# Output of a DFT surrogate for real and hypothetical materials

tetragonal Sc$_{5}$Zr$_{2}$Ta$_{3}$Ru$_{10}$ (space group I4/mmm), (100) slab by ML-r²SCAN => E$_{surf}$ 2.5 J m⁻²
rhombohedral SrCa$_{2}$Zn$_{2}$In$_{2}$ (space group R$\bar{3}$m) by ML-r2SCAN+rVV10 => predicted VBM–CBM gap 0.0 eV
orthorhombic OsP$_{2}$(010)/tetragonal TeO$_{2}$(100) heterojunction, coincidence cell 2 by ML-r2SCAN+rVV10 with HSE06 band edges => valence band offset ΔE$_{v}$ (positive if lower in the substrate) 1.2 eV
hexagonal Li$_{5}$Ni$_{9}$P$_{7}$ (space group P$\bar{6}$) by ML-r²SCAN => plasma energy ħω_p (r2SCAN) 3.0 eV
cubic ScAuSn(110)/tetragonal ZnF$_{2}$(110) heterojunction, coincidence cell 2 by ML-r2SCAN+rVV10 with HSE06 band edges => valence band offset ΔE$_{v}$ (positive if lower in the substrate) 5.3 eV
hexagonal Sr$_{2}$NiAgAs$_{2}$ (space group P$\bar{6}$m2) by ML-HSE => predicted VBM–CBM gap 0.0 eV
P42/mnm TiO2(110) on P-4m2 Si3Ge(210) [diamond structure (310)] by ML-r2SCAN+rVV10 with HSE06 band edges => valence band offset ΔE$_{v}$ (positive if lower in the substrate) -2.6 eV
tetragonal Y$_{3}$HfZr$_{3}$Ta$_{3}$N$_{12}$ (space group I4/mmm) by ML-HSE => predicted VBM–CBM gap 0.0 eV